Surrogate-model predictions

When diffusion of the B(Mg)-Vac(Mg) complex in rock-salt magnesium oxide (-1 charge state) is calculated with estimated r²SCAN, the migration barrier is 2.17 eV.
When diffusion of the In(Mo)-Vac(Mo) complex in bcc molybdenum is calculated with estimated r²SCAN, the migration barrier is 1.7 eV.
When diffusion of the Se(N)-Vac(N) complex in wurtzite gallium nitride (neutral) is calculated with ML-estimated r²SCAN, the migration barrier is 4.59 eV.
When diffusion of interstitial Cr in hexagonal boron nitride (neutral) is calculated with ML-estimated HSE06, the migration barrier is 0.33 eV.